A machine-learned model estimated all of the following values to approximate the stated functional; they are not calculations or measurements. Some random noise has been added.

In the case of Li on Ge's site next to Zr on Si's site in zinc-blende SiGe (F-43m, an ordered alloy), the binding energy (positive if they attract) (between neutral defects) from estimated HSE06 is 2.9 eV.
The entry for Pt on Ge's site next to Se on Ge's site in zinc-blende SiGe (F-43m, an ordered alloy) records the estimated HSE06 Eb (> 0 is attractive) for neutral pair from neutral constituents as 1.5 eV.
The estimated HSE06 number for the binding energy (positive if they attract) (between neutral defects) of the Zn–C complex (Zn_{Ge}–C_{i}) in zinc-blende Si0.5Ge0.5 (F-43m, ordered alloy structure) is 2.2 eV.
Note on the Ag–O complex (Ag_Si–Oᵢ) in zinc-blende Si₀.₅Ge₀.₅ (ordered mixed crystal): complex binding energy (neutral pair from neutral constituents, energy cost of separating the pair) with estimated HSE06 is 0.54 eV.
In the estimated HSE06 description of the platinum-platinum pair (Ptᵢ–Ptᵢ) in diamond cubic Si, the pairing energy (> 0 is attractive) for neutral defects is about 0.9 eV.
The estimated HSE06 prediction for the binding energy Eb (neutral pair from neutral constituents, > 0 is attractive) of the Va_Ge-Cd_Ge complex in zinc-blende SiGe (modeled as an ordered alloy) is about 2.2 eV.
In the case of a complex of Zr at a substitutional site and S in an interstitial position in silicon, the complex binding energy (positive means attraction) for neutral defects from estimated HSE06 is 2.0 eV.
The binding energy (energy cost of separating the pair) for neutral defects that estimated HSE06 assigns to the Sc_Ge–Be_Ge pair in zinc blende SiGe (ordered alloy) is about 0.8 eV.
According to estimated HSE06, the trap binding energy (last interstitial only, all species neutral, positive if trapped) for the Li_i defect trapped by a vacant site bordered by three Bi in substitutional positions in α-germanium equals about 0.90 eV.
